# Learned estimates of DFT results for real and hypothetical materials (not simulated directly)

| formula | functional | unrelaxed work of separation [J/m²] |
|---|---|---|
| 1L MoTe2/Ag(100) | ML-r2SCAN+rVV10 | 0.79 |
| 1L MoS2/Sb(0001) | ML-r2SCAN+rVV10 | 0.26 |